Machine-learning estimates, not calculations

Within surrogate r2SCAN+rVV10, a CaMg₂Sb₂(10-11)/MgH₂(110) junction is found to have an interfacial work of separation of 0.52 J/m².